| Compound | Functional | Remark | Density [g/cm³] |
|---|---|---|---|
| a-Si$_{0.63}$Sb$_{0.26}$Te$_{0.11}$ | ML-r2SCAN+rVV10 | a learned potential made the glass | 4.24 |
| a-Zr$_{0.56}$Si$_{0.14}$B$_{0.3}$ | ML-DFT (r2SCAN) | a learned potential made the glass | 5.79 |
| a-Zn$_{0.66}$Ga$_{0.22}$W$_{0.12}$O$_{1.35}$ | ML-r2SCAN+rVV10 | a learned potential made the glass | 5.79 |
| a-Ti$_{0.4}$Mo$_{0.18}$N$_{0.42}$ | ML-DFT (r2SCAN) | a learned potential made the glass | 5.93 |
| amorphous Si60P25Ti15 oxide | ML-r2SCAN+rVV10 | a learned potential made the glass | 2.44 |
| amorphous Hf56Y30Zr14 oxide | ML-r2SCAN+rVV10 | a learned potential made the glass | 7.69 |
| a-Al$_{0.66}$Ge$_{0.22}$P$_{0.07}$Si$_{0.05}$O$_{1.705}$ | ML-r2SCAN+rVV10 | a learned potential made the glass | 3.42 |
| a-La$_{0.53}$Mg$_{0.25}$Ti$_{0.15}$Y$_{0.07}$O$_{1.45}$ | ML-r2SCAN+rVV10 | a learned potential made the glass | 5.37 |
| a-ZrTiSiO$_{x}$N$_{y}$ (Zr:Ti:Si = 81:15:4, O:N = 50:50) | ML-r2SCAN+rVV10 | a learned potential made the glass | 5.35 |
| a-SiYO$_{x}$N$_{y}$ (Si:Y = 93:7, O:N = 33:67) | ML-r2SCAN+rVV10 | a learned potential made the glass | 3.07 |
| non-crystalline 57TeO₂-43HfO₂ (mol%) | ML-r2SCAN+rVV10 | a learned potential made the glass | 6.70 |
| a-Mg$_{0.72}$Sn$_{0.28}$O$_{1.28}$ | ML-r2SCAN+rVV10 | a learned potential made the glass | 4.42 |